At the ML-r²SCAN+rVV10 with HSE06 band edges level, the PbF2(111)–Rh(001) interface shows a Schottky barrier height for electrons of 2.75 eV.
According to ML-r²SCAN+rVV10 with HSE06 band edges, the MgWO4(−111)–Mo(110) interface has a Schottky barrier height for electrons of 0.79 eV.
According to ML-r²SCAN+rVV10 with HSE06 band edges, the MgAl2O4(001)–Bi(0001) interface has a Schottky barrier height for electrons of 3.47 eV.
According to ML-r²SCAN+rVV10 with HSE06 band edges, the KBr(110)–Pt3Sn(111) interface has a Schottky barrier height for electrons of 2.93 eV.
At the ML-r²SCAN+rVV10 with HSE06 band edges level, the LiTaO3(11−20)–RuAl(110) interface shows a Schottky barrier height for electrons of 1.49 eV.
According to ML-r²SCAN+rVV10 with HSE06 band edges, the SrF2(110)–Co(0001) interface has a Schottky barrier height for electrons of 3.85 eV.
According to ML-r²SCAN+rVV10 with HSE06 band edges, the Y2Si2O7(110)–Mo(110) interface has a Schottky barrier height for electrons of 1.94 eV.
According to ML-r²SCAN+rVV10 with HSE06 band edges, the CaF2(110)–Ba(110) interface has a Schottky barrier height for electrons of 1.69 eV.
According to ML-r²SCAN+rVV10 with HSE06 band edges, the LaInO3(100)–Pd(111) interface has a Schottky barrier height for electrons of 2.06 eV.
According to ML-r²SCAN+rVV10 with HSE06 band edges, Os(0001) on GeO2(101) (rutile structure) has a Schottky barrier height for electrons of 1.03 eV.
According to ML-r²SCAN+rVV10 with HSE06 band edges, the CaWO4(001)–Cu(111) interface has a Schottky barrier height for electrons of 1.21 eV.
At the ML-r²SCAN+rVV10 with HSE06 band edges level, Cd(0001) on LiF(001) (rock salt structure) shows a Schottky barrier height for electrons of 5.93 eV.
According to ML-r²SCAN+rVV10 with HSE06 band edges, TiAl(101) on CaF2(111) (fluorite structure) has a Schottky barrier height for electrons of 2.81 eV.
According to ML-r²SCAN+rVV10 with HSE06 band edges, the polar orthorhombic hafnia-type ZrO2(210)–CoAl(110) interface has a Schottky barrier height for electrons of 1.86 eV.
At the ML-r²SCAN+rVV10 with HSE06 band edges level, the NaTaO3(010)–Li(110) interface shows a Schottky barrier height for electrons of -0.03 eV.
According to ML-r²SCAN+rVV10 with HSE06 band edges, Pd(001) on Ta3N5(011) (pseudobrookite structure) has a Schottky barrier height for electrons of 0.55 eV.